The numbers that follow are not calculations or measurements: all are machine-learned estimates of what the specified method would give. Some random noise has been added.

We report the ML-predicted r2SCAN meta-GGA minimum segregation energy (interface minus semiconductor interior, at the most favourable site) for a single Ga atom replacing Si at the SiGe(110) face beneath a layer of Co (hcp) (remark: an idealized interface) as -0.2 eV.
If ML-predicted r2SCAN meta-GGA is used for interstitial Nb at an interface site in the NiSi2 (fluorite type)/Ge(111) stack (remark: an idealized interface), the resulting interface segregation energy (referenced to the dopant inside the semiconductor, negative if the best interface site attracts it) is -3.7 eV.
The ML-predicted r2SCAN meta-GGA value of the interfacial segregation energy for the Be_Si substitutional defect at the Si(111) face beneath a layer of W (remark: an idealized interface) is -1.4 eV.
The ML-predicted r2SCAN meta-GGA data give the bulk-to-interface transfer energy (dopant energy at the best interface site minus that in the semiconductor) for interstitial Sc sitting between the TiAl3 (D022) film and the Si(111) surface (remark: an idealized interface) as -2.08 eV.
